Calculated results with some random noise added

An aluminum atom occupying a hafnium lattice site adjacent to an aluminum atom occupying a hafnium lattice site in HfO₂ in Pca2₁ was studied in approximate HSE, where its binding energy of the complex (isolated defects minus complex) for (Al_Hf-Al_Hf)′′ formed from Al_Hf′ + Al_Hf′ equals -0.02 eV.

A fluorine atom occupying an oxygen lattice site adjacent to a carbon atom occupying an oxygen lattice site in α-Al₂O₃ was studied in approximate HSE, where its binding energy of the complex (isolated defects minus complex) for (C_O-F_O)× formed from C_O′ + F_O• equals 0.8 eV.

Ca on Ga's site next to Cd on Ga's site in wurtzite GaN in P63mc was studied in approximate HSE, where its (0/-) CTL above the VBM equals 0.27 eV.